Rough figures, taken from calculations and perturbed at random

wurtzite ZnO, In on Zn's site next to Mg on Zn's site | approximate HSE06 | binding energy for E_F pinned at the conduction band's bottom -0.16 eV
sapphire (Al2O3), C substituting for Al directly beside Hf substituting for Al | approximate HSE06 (remark: C_Al–Hf_Al(0) has rearranged away from the named sites) | neutral-state association energy 3.84 eV